Predictions of a model fitted to DFT for known or invented materials (not simulated directly):

[ML-DFT (r2SCAN)] Hf3Pd4In (space group P4/mmm, No. 123): E_f = -0.66 eV atom⁻¹